# Learned estimates of DFT results for known or invented materials

formula & space group & system & theory & remark & result \\
\hline
hexagonal Ca3Ge4 & P63/m & N_Ge defect & ML-HSE06 & further charges may be stable & transition level ε(+/0) measured from the VBM 0.57 eV \\
K2SrZn2O4 & C2/m & - & ML-HSE06 & - & predicted bandgap energy 3.43 eV \\
rutile-type GeO2(101)/Pd(111) interface & - & - & ML-r2SCAN+rVV10 with HSE06 band edges & - & n-type Schottky barrier 1.00 eV \\
tetragonal CdAl3Sb5 & P-4 & - & ML-r2SCAN and r2SCAN+rVV10 & - & static dielectric constant κ 13.8 \\
rhombohedral Ca4Pt3TiO12 & R-3 & - & ML-r2SCAN & - & static dielectric constant κ 15.8 \\
MgPd/diamond(110) stack & - & - & ML-r2SCAN with HSE06 band edges & this method failed a lab check & n-type Schottky barrier 4.04 eV \\
AlxGa1−xSb (x = 0.75)–InAs1−xPx (x = 0.9375) heterointerface, pseudomorphic on GaSb(001) & - & - & ML-HSE06 + spin-orbit coupling & this method failed a lab check & band offset CBM(InAs0.0625P0.9375) − CBM(Al0.75Ga0.25Sb) -0.98 eV \\
a-HfSiO4 with a La3Cd metal gate & - & - & ML-r2SCAN & a learned potential made the glass & work of separation W_sep without relaxation 2.58 J/m^2 \\